Calculated results with some random noise added

hafnon, HfSiO4, Ge interstitial, q = 0 / approximate r2SCAN (remark: The lowest form's or the saddle's largest moves, in the smaller cell and then in HSE06, add up to over 0.8 Å, so HSE06's value is less sure) / migration enthalpy (along [0 0 1]): 0.8 eV